Within ML-HSE06, Rb₆As₂TeSe₃S₄ (P1̄) is found to have an estimated band gap E_g of 2.4 eV.
Within ML-HSE06, Li₃InHg₃Cl₁₂ (C2) is found to have an estimated band gap E_g of 3.8 eV.
Within an ML model of an optimally tuned hybrid with spin-orbit coupling, Cs2LuYSi2S8 (C2) is found to have an estimated band gap E_g of 4.8 eV.
MoAg3Cd4O12 (P-6) was studied in ML-HSE06, where its estimated band gap E_g equals 0.8 eV.
SrRh₂SnO₆ (Cmcm) was studied in ML-HSE06, where its estimated band gap E_g equals 3.5 eV.
Cu₄Se₃ (R3̄m) was studied in ML-HSE06, where its estimated band gap E_g equals 0.0 eV.
Os₄ZnAl₆Si (C2) was studied in ML-HSE06, where its estimated band gap E_g equals 1.0 eV.
KAg₂PCl₆ (R3) was studied in ML-HSE06, where its estimated band gap E_g equals 3.8 eV.
MgGaHBrCl₃ (Cc) was studied in ML-HSE06, where its estimated band gap E_g equals 5.4 eV.
Within ML-DD-r²SCANH with spin-orbit coupling, Ca2ZnO2Se (P21212) is found to have an estimated band gap E_g of 4.3 eV.
Sr₂US₅ (C2/c) was studied in ML-HSE06, where its estimated band gap E_g equals 2.1 eV.
LaBiSe₃ (Cmcm) was studied in ML-HSE06, where its estimated band gap E_g equals 1.3 eV.